Every entry in this file is a machine-learned estimate of what the listed functional would return, not a calculated or measured result. Some random noise has been added.

ML-r2SCAN relaxed separation energy per unit area for the interface between Bi (0001) and VC (001) (rock salt structure) containing zirconium at an areal density of 1.9 nm^-2 (remark: not checked against measurements): 0.4 J/m².
The ML-r2SCAN value of the relaxed separation work for the Cu (111)/N-ended TaN (101̄2) (tungsten carbide structure) interface with 7.8e14 carbon atoms per square centimetre (remark: not checked against measurements) is about 1.6 J/m².
Q: What is the ML-r2SCAN work of separation (relaxed separated slabs minus the joined interface, per unit area, with the impurity on its preferred side) for Cr (110) deposited over 1.2e15 chlorine atoms per square centimetre on Zr-ended Zr₂SnC (0001) (211 MAX structure) (remark: not checked against measurements)? A: 0.90 J/m².
The predicted relaxed work of separation (impurity left on the energetically preferred surface) for the Li (110)/Mo₂C (111) (ζ-Fe2N structure) interface with 0.25 ML of sulfur (remark: not checked against measurements), using ML-r2SCAN, is 2.11 J/m².
Next is Ce (001) on Zr-ended ZrB₂ (0001) (aluminium diboride structure) with an amount of carbon equivalent to 0.40 ML between them (remark: this method has passed no lab check, and failed one on pairs that react), where ML-r2SCAN+rVV10 puts the relaxed work of separation (cost per unit area of detaching the film, with the impurity on the more favourable face) at 3.32 J/m².
Property: relaxed work of separation (cost per unit area of detaching the film, with the impurity on the more favourable face); system: an interface holding chromium at an areal density of 3.0 nm^-2 between Cu (111) and Sr-ended SrZrO₃ (101) (orthorhombic perovskite structure) (remark: this method failed a lab check: a work of adhesion's change between two substrates); ML-r2SCAN+rVV10 value: about 0.83 J/m².
The table lists the ML-r2SCAN work of separation for W (110) on Ta₂B (101) (CuAl2 structure) with 1.0e15 atoms/cm² of manganese between them (remark: not checked against measurements) as 5.2 J/m².
The short answer is that the ML-r2SCAN+rVV10 relaxed work of separation (impurity left on the energetically preferred surface) for La (001) on B-ended TiB₂ (0001) (aluminium diboride structure) with 1.29 ML of nitrogen between them (remark: this method has passed no lab check, and failed one on pairs that react) is 1.41 J/m².
Method: ML-r2SCAN+rVV10; property: impurity-modified work of separation; structure: a layer of TiN (001) on a substrate of TiSi₂ (111) (C49 structure) with oxygen at a dose of 8.7e14 cm^-2 sandwiched between them (remark: this method has passed no lab check, and failed one on pairs that react); value: about 0.3 J/m².
This section concerns Ga (010) on WSi-ended W₅Si₃ (110) (W5Si3 structure) with phosphorus at a coverage of 0.57 ML where the two meet (remark: this method has passed no lab check, and failed one on pairs that react), whose relaxed separation energy per unit area in ML-r2SCAN+rVV10 is 2.1 J/m².
As for an interface holding 7.9e14 magnesium atoms per square centimetre between Ru (0001) and BaO-ended BaSnO₃ (001) (cubic perovskite structure) (remark: this method failed a lab check: a work of adhesion's change between two substrates), the relaxed adhesion energy (work per area to split the interface, minimized over which surface keeps the impurity) with ML-r2SCAN+rVV10 comes out at 1.3 J/m².
We report the ML-r2SCAN work of separation after relaxation for the interface between Au (111) and LiTaO₃ (101̄0) (lithium niobate structure) containing sulfur at a coverage of 0.80 ML (remark: not checked against measurements) as about 0.2 J/m².
What does ML-r2SCAN give for the work of separation (relaxed, with the impurity staying on whichever surface gives the lower energy) of Mo (110) on Co-ended CoSi (111) (FeSi structure) with 9.0e14 atoms/cm² of boron between them (remark: not checked against measurements)? 3.9 J/m².
Note that the ML-r2SCAN+rVV10 relaxed work of separation (impurity left on the energetically preferred surface) for Sn (100) deposited over 1.4e15 atoms/cm² of sulfur on ZrN (110) (rock salt structure) (remark: this method has passed no lab check, and failed one on pairs that react) is 0.6 J/m².
